Neural-network predictions for known or invented materials:

1. wurtzite-stannite Cu2MgSiSe4, Y substituting for Mg: ML-r2SCAN with HSE06 band edges (remark: further charges may be stable) charge-state transition level (0/+) referenced to the VBM 1.80 eV
2. melt-quenched amorphous 70HfO2-30TiO2 (mol%): ML-r2SCAN meta-GGA (remark: a learned potential made the glass) DC dielectric constant 21.7
3. Cu3Au (111)–ML MoSe2 interface: ML-r2SCAN+rVV10 rigid work of separation 0.79 J/m²
4. Fd-3m LaNi2(111) on P21/c GeS2(001): ML-r2SCAN+rVV10 (remark: this method failed a lab check) interfacial work of separation 2.69 J/m²
5. Mg24Zr3RuO31S in P4mm: ML-r2SCAN meta-GGA modulus of elasticity in shear 106 GPa
6. CaTa2O6 in P42/mnm: ML-r2SCAN meta-GGA electronic dielectric permittivity εel (r2SCAN meta-GGA) 4.63
7. β-Ga2O3–β-Al1.25Ga0.75O3 heterointerface on β-Al0.75In0.25GaO3(010): an ML model of a dielectric-dependent hybrid + SOC (remark: this method failed a lab check) valence-band edge of β-Ga2O3 above that of β-Al1.25Ga0.75O3 0.07 eV
8. C11H21BrO4 in P2_1, No. 4: ML-r2SCAN+rVV10 effective mass of electrons 5.2 m₀